{"compound": "AgPaF₆", "space_group": "Cmme", "method": "ML-r2SCAN+rVV10", "effective mass of a hole (m*_h) [mₑ]": 5.9}
{"compound": "Y₀.₅Bi₀.₅InO₃/Sr₀.₅Ca₀.₅ZrO₃ heterostructure, (001) orientation, at the in-plane lattice constant of Ba₀.₅Sr₀.₅Zr₀.₇₅Sn₀.₂₅O₃", "method": "an ML model of a dielectric-dependent hybrid+SOC", "remark": "this method failed a lab check", "band offset VBM(first layer) − VBM(second layer) [eV]": 1.17}
{"compound": "a-In2O3–WO3–SnO2 (57.5 mol% In2O3, 22 mol% WO3, 20.5 mol% SnO2)", "method": "ML-r2SCAN+rVV10", "remark": "a learned potential made the glass", "ΔE_f [eV per atom]": -1.87}
{"compound": "TiIr3Ga2", "space_group": "Cmmm", "method": "ML-DFT-r2SCAN", "formation enthalpy [eV per atom]": -0.67}